Estimated by a model fitted to DFT

Calculations on a nearest-neighbor pair of As on the Hf site and Ag on the Hf site in polar orthorhombic HfO2 with ML-predicted HSE06 yield a binding energy associated with Ag_Hf(-2) + As_Hf(+1) → Ag_Hf–As_Hf(-1) of 0.86 eV. Calculations on Ta on the Al sublattice adjacent to substitutional P on the Al site in α-Al2O3 with surrogate HSE06 yield a neutral-state association energy of 1.98 eV. With ML-predicted HSE06, we obtain for the nearest-neighbour pair of a single Ti atom replacing Al and P at a site normally held by Al in wurtzite AlN a fixed-charge binding energy (q = -3) of 0.44 eV. With surrogate HSE06, we obtain for Be substituting for C next to an O interstitial in 4H-SiC an energy released by the reaction Be_C(+1) + O_i(+1) → Be_C–O_i(+2) of 3.11 eV. With surrogate HSE06, we obtain for one Cl atom in place of a host N atom in the first coordination shell of one Cd atom in place of a host Ga atom in hexagonal GaN a binding energy when E_F lies at mid-gap of 1.36 eV. Calculations on a complex of a Ge_In substitution and substitutional Sc on the In sublattice in bixbyite In2O3 with surrogate HSE06 yield a neutral binding energy of 0.03 eV. Calculations on the Mn_C-Ni_i pair in C (Fd-3m) with surrogate HSE06 yield a defect-pair binding energy for Mn_C(0) + Ni_i(0) → Mn_C–Ni_i(0) of 2.08 eV. With ML-predicted HSE06, we obtain for Ag on the In sublattice directly beside the Hf_Zn substitutional defect in crystalline InGaZnO4, with Ga and Zn ordered in rows a complex binding energy for total charge +2 of 0.22 eV.